hexagonal CaPt6CuB2 (space group P6/mmm) | ML-r2SCAN meta-GGA | unscreened Drude plasma energy: 5.2 eV
orthorhombic AuAmOSe (space group Pbcn) | ML-r2SCAN meta-GGA | unscreened Drude plasma energy: 1.0 eV
orthorhombic Co5SiP2 (space group Immm) | ML-r2SCAN meta-GGA | unscreened Drude plasma energy: 3.3 eV
tetragonal LaAgInO (space group P4/nmm) | ML-r2SCAN meta-GGA | unscreened Drude plasma energy: 4.2 eV
LaLiZn (space group P4/nmm) | ML-r2SCAN meta-GGA | unscreened Drude plasma energy: 3.9 eV
tetragonal Sn4LaS5 (space group I4/mmm) | ML-r²SCAN+rVV10 | unscreened Drude plasma energy: 2.7 eV
triclinic NbCr2GeMoS9 (space group P1) | ML-r²SCAN+rVV10 | unscreened Drude plasma energy: 1.0 eV
tetragonal Mg2ZrV3 (space group I-42m) | ML-r2SCAN meta-GGA | unscreened Drude plasma energy: 2.2 eV
Ca2AgAl3Ga4 (space group P-4m2) | ML-r2SCAN meta-GGA | unscreened Drude plasma energy: 4.6 eV
monoclinic Ba5Rh4 (space group C2/m) | ML-r2SCAN meta-GGA | unscreened Drude plasma energy: 1.9 eV
monoclinic PrFeCo3CuB (space group Cm) | ML-r2SCAN meta-GGA | unscreened Drude plasma energy: 2.5 eV
tetragonal ZnGaMo5Au (space group P4/nmm) | ML-r2SCAN meta-GGA | unscreened Drude plasma energy: 3.8 eV
monoclinic Ca2AgAu2 (space group C2/c) | ML-r2SCAN meta-GGA | unscreened Drude plasma energy: 3.9 eV
triclinic SrY3Mg4Pt4Rh4 (space group P1) | ML-r2SCAN meta-GGA | unscreened Drude plasma energy: 3.2 eV
trigonal ordered Ti2NbSb0.75P0.25 (space group P-3m1) | ML-r2SCAN meta-GGA | unscreened Drude plasma energy: 2.3 eV
tetragonal CaRu4Rh4 (space group P42/n) | ML-r2SCAN meta-GGA | unscreened Drude plasma energy: 4.2 eV